Estimates, from a fitted model

For each compound: ML-estimated formation enthalpy [eV/atom]; ML-estimated bulk modulus [GPa]; ML-estimated shear modulus [GPa]; ML-estimated Debye temperature [kelvin]; ML-estimated thermal conductivity [W/(cm K)]
CeVZnNi3Sn2 is -0.42 110 49 290 0.0373
FeClS is -0.81 29.7 19 260 0.0495
Ge2Os3Se10 is -0.39 55 30 219 0.055
ZrIn is -0.44 94 56 309 0.273
ScAs2 is -0.89 85 55 362 0.124
CdH6SO7 [Pbca] is -1.25 32.0 14 325 0.0116
Rb3Cd2Au3Cl16 is -1.07 16.0 6.6 135 0.0075
AlCoTeBr4 is -0.88 13.3 7.6 143 0.0088
Dy4Ni6Sn23 is -0.38 77 37 246 0.224
Mn2As6 is -0.18 66 46 318 0.0417
Ga2FePt is -0.43 169 49 283 0.147
K2Mn3PtF12 is -2.64 55 23 306 0.0158
Ba3YH9 is -0.62 36.6 23 297 0.0256
hexagonal Rh3Ga [P6_3/mmc] is -0.36 223 77 328 0.179
LiCu2Se2 is -0.56 53 19 234 0.077
LaScSiO6 is -3.51 138 60 500 0.0362